| Formula | Method | Remark | per-atom formation energy [eV/atom] |
|---|---|---|---|
| amorphous lead zirconium oxide (Zr/(Pb+Zr) = 0.23) | ML-r2SCAN+rVV10 | a learned potential made the glass | -1.9 |
| amorphous LaHfON (23.7 at.% La, 17.1 at.% Hf, 37.9 at.% O and 21.3 at.% N) | ML-r2SCAN+rVV10 | a learned potential made the glass | -2.9 |
| amorphous boron silicon calcium oxide (Si/(B+Si+Ca) = 0.27, Ca/(B+Si+Ca) = 0.24) | ML-r2SCAN+rVV10 | a learned potential made the glass | -2.9 |
| amorphous Sn23Te70Se7 | ML-r2SCAN+rVV10 | a learned potential made the glass | 0.0 |
| amorphous Zr–In–Te (13 at.% Zr, 7 at.% In and 80 at.% Te) | ML-r2SCAN+rVV10 | a learned potential made the glass | -0.2 |
| amorphous YON (42.4 at.% Y, 45.5 at.% O and 12.1 at.% N) | ML-r2SCAN+rVV10 | a learned potential made the glass | -3.3 |
| amorphous Fe–Ba–B (60 at.% Fe, 25 at.% Ba and 15 at.% B) | ML-r²SCAN | a learned potential made the glass | 0.1 |
| amorphous Ga–Ta (86 at.% Ga and 14 at.% Ta, ρ = 3.347 g/cm³) | ML-r2SCAN+rVV10 | a learned potential made the glass | 0.3 |
| amorphous zirconium titanium lanthanum oxide (Ti/(Zr+Ti+La) = 0.19, La/(Zr+Ti+La) = 0.15) | ML-r2SCAN+rVV10 | a learned potential made the glass | -3.6 |
| amorphous Fe64B21Y15 | ML-r²SCAN | a learned potential made the glass | 0.0 |
| amorphous Ag–Se–S (5 at.% Ag, 53 at.% Se and 42 at.% S) | ML-r2SCAN+rVV10 | a learned potential made the glass | 0.1 |
| amorphous Mg–Si–B (44 at.% Mg, 43 at.% Si and 13 at.% B, ρ = 1.547 g/cm³) | ML-r2SCAN+rVV10 | a learned potential made the glass | 0.2 |